Estimates for ideal, clean interfaces

tetragonal ZrS(001)/rhombohedral BaSnF₆(011̄2) interface; estimated r2SCAN+rVV10 (remark: this method failed a lab check: work of separation); work of separation: 0.81 J/m²
hexagonal Co(0001)/cubic La₂Hf₂O₇(110) interface; estimated r2SCAN+rVV10 (remark: this method failed a lab check: work of separation); work of separation: 0.83 J/m²